Surrogate-model predictions

[surrogate r2SCAN+rVV10] Fm-3m PaAs(100) on P63mc CdS(10-10) (remark: this method failed a lab check: work of separation): work of separation = 1.06 J m⁻²
[surrogate r2SCAN+rVV10] cubic GeTe (100)/SiC (110) (F-43m) interface: work of separation = 1.57 J m⁻²
[surrogate r2SCAN+rVV10] BaCeO3 (001)/MgO (100) interface: work of separation = 0.81 J m⁻²
[surrogate r2SCAN+rVV10] NbB (001)/hexagonal NbN (10-11) interface: work of separation = 3.79 J m⁻²
[surrogate r2SCAN+rVV10] NiAl (111)/BaO2H2 (001) interface (remark: this method failed a lab check: work of separation): work of separation = 1.49 J m⁻²
[surrogate r2SCAN+rVV10] NaN3 (01-12)/Ag2ZnSiO4 (010) interface: work of separation = 0.82 J m⁻²
[surrogate r2SCAN+rVV10] ThTe (100)/LaZn5 (0001) interface: work of separation = 2.85 J m⁻²
[surrogate r2SCAN+rVV10] ZrGeTe4 (010)/InS (010) interface: work of separation = 0.28 J m⁻²
[surrogate r2SCAN+rVV10] Nb5Si3 (100)/Lu2O3 (100) interface (remark: this method failed a lab check: work of separation): work of separation = 2.2 J m⁻²
[surrogate r2SCAN+rVV10] HfTe2 (0001)/LaPb3 (100) interface: work of separation = 0.92 J m⁻²
[surrogate r2SCAN+rVV10] Pt2Si (100)/BaCu2O2 (100) interface (remark: this method failed a lab check: work of separation): work of separation = 1.49 J m⁻²
[surrogate r2SCAN+rVV10] Ir (100)/CuFeO2 (01-12) interface (remark: this method failed a lab check: work of separation): work of separation = 2.4 J m⁻²
[surrogate r2SCAN+rVV10] CoAl (110) coating on Sr-ended SrMoO3 (001) (remark: this method has passed no lab check, and failed one on pairs that react): work of separation = 1.28 J m⁻²
[surrogate r2SCAN+rVV10] Pm-3m ZrRh3(111) on P63mc BeO(0001)A (remark: this method failed a lab check: work of separation): work of separation = 2.04 J m⁻²
[surrogate r2SCAN+rVV10] NbC (100)/Fe3Al2Si4 (021) interface: work of separation = 2.76 J m⁻²
[surrogate r2SCAN+rVV10] CuAu (101)/LiZn (110) interface: work of separation = 2.76 J m⁻²
[surrogate r2SCAN+rVV10] Fm-3m InTe(111) on Fd-3m MgCu2(111): work of separation = 1.65 J m⁻²
[surrogate r2SCAN+rVV10] YbIn (110)/Nb6C5 (110) interface: work of separation = 2.53 J m⁻²
[surrogate r2SCAN+rVV10] Y (0001) coating on S-ended Ti2SC (0001) (remark: this method has passed no lab check, and failed one on pairs that react): work of separation = 3.51 J m⁻²
[surrogate r2SCAN+rVV10] Pb (111) coating on Re-ended ReB2 (0001) (remark: this method has passed no lab check, and failed one on pairs that react): work of separation = 2.55 J m⁻²
[surrogate r2SCAN+rVV10] TmOI (001)/Cu3TaSe4 (100) interface: work of separation = 0.46 J m⁻²
[surrogate r2SCAN+rVV10] TiAl3 (112)/Ni3C (11-23) interface: work of separation = 4.28 J m⁻²
[surrogate r2SCAN+rVV10] RbH (100)/Si (100) interface: work of separation = 0.76 J m⁻²
[surrogate r2SCAN+rVV10] LaPt2 (111)/ZrW2 (111) interface: work of separation = 4.65 J m⁻²